Machine-learning estimates, not calculations

compound & symmetry & system & theory & result \\
\hline
alpha-gallium nitride & - & nearest-neighbor $\mathrm{Ta_{Ga}}$–$\mathrm{P_{N}}$ pair & ML-HSE & pair binding energy for ($\mathrm{P_{N}}$–$\mathrm{Ta_{Ga}}$)[+1] formed from $\mathrm{P_{N}}$[0] + $\mathrm{Ta_{Ga}}$[+1] (> 0 is attractive) 0.18 eV \\
diamond-cubic germanium & - & nearest-neighbor $\mathrm{Mn_{i}}$–$\mathrm{Te_{Ge}}$ pair & ML-estimated HSE & pair binding energy for Fermi level at the conduction band minimum (> 0 is attractive) 0.48 eV \\
bixbyite In2O3 & Ia-3 & C on In's site next to Ca on In's site & ML-HSE & pair binding energy for neutral pair from neutral constituents (> 0 is attractive) 2.96 eV \\
2H-molybdenum disulphide & P6$_{3}$/mmc & nearest-neighbor $\mathrm{Fe_{Mo}}$–$\mathrm{F_{S}}$ pair & ML-HSE & pair binding energy for ($\mathrm{F_{S}}$–$\mathrm{Fe_{Mo}}$)[-1] formed from $\mathrm{F_{S}}$[-1] + $\mathrm{Fe_{Mo}}$[0] (> 0 is attractive) 0.08 eV \\
h-boron nitride & P6$_{3}$/mmc & nearest-neighbor $\mathrm{Ti_{B}}$–$\mathrm{O_{N}}$ pair & surrogate HSE & pair binding energy for ($\mathrm{O_{N}}$–$\mathrm{Ti_{B}}$)[-2] formed from $\mathrm{O_{N}}$[-1] + $\mathrm{Ti_{B}}$[-1] (> 0 is attractive) 2.35 eV \\
cubic cadmium telluride & - & nearest-neighbor $\mathrm{Te_{i}}$–$\mathrm{F_{Te}}$ pair & estimated HSE & pair binding energy for ($\mathrm{F_{Te}}$–$\mathrm{Te_{i}}$)[-1] formed from $\mathrm{F_{Te}}$[-1] + $\mathrm{Te_{i}}$[0] (> 0 is attractive) 1.24 eV \\
diamond (carbon) & - & nearest-neighbor $\mathrm{O_{C}}$–$\mathrm{In_{C}}$ pair & ML-HSE & pair binding energy for ($\mathrm{In_{C}}$–$\mathrm{O_{C}}$)[-1] formed from $\mathrm{In_{C}}$[-1] + $\mathrm{O_{C}}$[0] (> 0 is attractive) 4.27 eV \\
theta-aluminum oxide & - & nearest-neighbor $\mathrm{Ti_{Al}}$–$\mathrm{Mg_{Al}}$ pair & ML-HSE & pair binding energy for ($\mathrm{Mg_{Al}}$–$\mathrm{Ti_{Al}}$)[0] formed from $\mathrm{Mg_{Al}}$[-1] + $\mathrm{Ti_{Al}}$[+1] (> 0 is attractive) 0.67 eV \\
ceria (cerium dioxide) & - & nearest-neighbor $\mathrm{Cl_{O}}$–$\mathrm{As_{Ce}}$ pair & ML-HSE & pair binding energy for ($\mathrm{As_{Ce}}$–$\mathrm{Cl_{O}}$)[+2] formed from $\mathrm{As_{Ce}}$[+1] + $\mathrm{Cl_{O}}$[+1] (> 0 is attractive) 0.88 eV \\
α-quartz silica & P3$_{2}$21 & nearest-neighbor $\mathrm{Ga_{Si}}$–$\mathrm{Cd_{Si}}$ pair & ML-estimated HSE & pair binding energy for ($\mathrm{Cd_{Si}}$–$\mathrm{Ga_{Si}}$)[-2] formed from $\mathrm{Cd_{Si}}$[-1] + $\mathrm{Ga_{Si}}$[-1] (> 0 is attractive) -0.35 eV \\
diamond cubic silicon & Fd-3m & nearest-neighbor $\mathrm{Ni_{i}}$–$\mathrm{S_{Si}}$ pair & ML-HSE & pair binding energy for Fermi level in the middle of the gap (> 0 is attractive) 0.2 eV \\
4H-silicon carbide & - & nearest-neighbor $\mathrm{Co_{Si}}$–$\mathrm{Al_{Si}}$ pair & estimated HSE & pair binding energy for neutral pair from neutral constituents (> 0 is attractive) 1.03 eV \\
zinc-blende indium phosphide & - & nearest-neighbor $\mathrm{Co_{i}}$–$\mathrm{Si_{In}}$ pair & surrogate HSE & pair binding energy for Fermi level in the middle of the gap (> 0 is attractive) -0.29 eV \\
wurtzite AlN & P63mc & vacancy of Al next to interstitial K & ML-HSE & pair binding energy for neutral pair from neutral constituents (> 0 is attractive) 6.05 eV \\
monoclinic zirconium dioxide & - & nearest-neighbor $\mathrm{F_{i}}$–$\mathrm{As_{O}}$ pair & ML-estimated HSE & pair binding energy for neutral pair from neutral constituents (> 0 is attractive) 2.71 eV \\
monoclinic hafnia & - & nearest-neighbor $\mathrm{Ni_{Hf}}$–$\mathrm{F_{O}}$ pair & surrogate HSE & pair binding energy for ($\mathrm{F_{O}}$–$\mathrm{Ni_{Hf}}$)[-2] formed from $\mathrm{F_{O}}$[+1] + $\mathrm{Ni_{Hf}}$[-3] (> 0 is attractive) 1.36 eV \\
beta-Si3N4 & P63/m & Sc on Si's site next to Te on N's site & ML-HSE & pair binding energy for ($\mathrm{Sc_{Si}}$–$\mathrm{Te_{N}}$)[+3] formed from $\mathrm{Sc_{Si}}$[+1] + $\mathrm{Te_{N}}$[+2] (> 0 is attractive) 2.6 eV \\
rhombohedral LaAlO3 & R-3c & Fe on La's site next to Se on O's site & ML-HSE & pair binding energy for ($\mathrm{Fe_{La}}$–$\mathrm{Se_{O}}$)[-1] formed from $\mathrm{Fe_{La}}$[-1] + $\mathrm{Se_{O}}$[0] (> 0 is attractive) 1 eV \\
zinc-blende aluminum arsenide & - & nearest-neighbor $\mathrm{V_{Al}}$–$\mathrm{Ga_{Al}}$ pair & surrogate HSE & pair binding energy for ($\mathrm{Ga_{Al}}$–$\mathrm{V_{Al}}$)[-3] formed from $\mathrm{Ga_{Al}}$[0] + $\mathrm{V_{Al}}$[-3] (> 0 is attractive) 0.04 eV \\
zinc-blende GaAs & F-43m & Hf on Ga's site next to Ti on Ga's site & ML-estimated HSE & pair binding energy for ($\mathrm{Hf_{Ga}}$–$\mathrm{Ti_{Ga}}$)[+2] formed from $\mathrm{Hf_{Ga}}$[+1] + $\mathrm{Ti_{Ga}}$[+1] (> 0 is attractive) -0.23 eV \\
rutile tin dioxide & P4$_{2}$/mnm & vanadium interstitial complexed with substitutional boron on the tin site & ML-estimated HSE & pair binding energy for Fermi level at the valence band maximum (> 0 is attractive) 1.58 eV \\
CuAu-I ordered In$_{0.5}$Ga$_{0.5}$As & P-4m2 & nearest-neighbor $\mathrm{V_{In}}$–$\mathrm{Ta_{In}}$ pair, ordered alloy phase & ML-estimated HSE & pair binding energy for ($\mathrm{Ta_{In}}$–$\mathrm{V_{In}}$)[-1] formed from $\mathrm{Ta_{In}}$[+1] + $\mathrm{V_{In}}$[-2] (> 0 is attractive) 1.17 eV \\
2H-tungsten disulfide & - & nearest-neighbor $\mathrm{W_{i}}$–$\mathrm{Ba_{W}}$ pair & ML-estimated HSE & pair binding energy for Fermi level at the conduction band minimum (> 0 is attractive) 1.01 eV \\
wurtzite ZnO & P63mc & K on Zn's site next to interstitial Zn & surrogate HSE & pair binding energy for ($\mathrm{K_{Zn}}$–$\mathrm{Zn_{i}}$)[+1] formed from $\mathrm{K_{Zn}}$[-1] + $\mathrm{Zn_{i}}$[+2] (> 0 is attractive) 1.73 eV \\
zinc-blende gallium antimonide & F-43m & nearest-neighbor $\mathrm{Mn_{i}}$–$\mathrm{P_{Ga}}$ pair & ML-HSE & pair binding energy for Fermi level in the middle of the gap (> 0 is attractive) 0.63 eV \\
HfSiO4 & I41/amd & Ga on Si's site next to Ni on Si's site & surrogate HSE & pair binding energy for ($\mathrm{Ga_{Si}}$–$\mathrm{Ni_{Si}}$)[+2] formed from $\mathrm{Ga_{Si}}$[0] + $\mathrm{Ni_{Si}}$[+2] (> 0 is attractive) 0.37 eV \\
2H-WSe2 & P63/mmc & Al on W's site next to interstitial Cl & estimated HSE & pair binding energy for ($\mathrm{Al_{W}}$–$\mathrm{Cl_{i}}$)[-2] formed from $\mathrm{Al_{W}}$[-3] + $\mathrm{Cl_{i}}$[+1] (> 0 is attractive) 1.88 eV \\
InGaZnO$_{4}$ (IGZO) & P2/m & nearest-neighbor $\mathrm{Na_{i}}$–$\mathrm{O_{Zn}}$ pair, ordered alloy phase & estimated HSE & pair binding energy for Fermi level in the middle of the gap (> 0 is attractive) 0.63 eV \\
zinc-blende Si$_{0.5}$Ge$_{0.5}$ & - & nearest-neighbor $\mathrm{Li_{i}}$–$\mathrm{Cr_{i}}$ pair, ordered alloy phase & ML-estimated HSE & pair binding energy for Fermi level at the valence band maximum (> 0 is attractive) -0.16 eV \\
β-Ga2O3 & C2/m & C on O's site next to interstitial C & ML-predicted HSE & pair binding energy for Fermi level at the conduction band minimum (> 0 is attractive) 1.81 eV \\
tetragonal SrTiO3 & I4/mcm & K on Sr's site next to Si on O's site & ML-HSE & pair binding energy for ($\mathrm{K_{Sr}}$–$\mathrm{Si_{O}}$)[-3] formed from $\mathrm{K_{Sr}}$[-1] + $\mathrm{Si_{O}}$[-2] (> 0 is attractive) -0.28 eV \\
ordered Hf$_{0.5}$Zr$_{0.5}$O$_{2}$ & Pc & nearest-neighbor $\mathrm{W_{Hf}}$–$\mathrm{Ta_{Hf}}$ pair, ordered alloy phase & ML-HSE & pair binding energy for ($\mathrm{Ta_{Hf}}$–$\mathrm{W_{Hf}}$)[-2] formed from $\mathrm{Ta_{Hf}}$[0] + $\mathrm{W_{Hf}}$[-2] (> 0 is attractive) 0.46 eV \\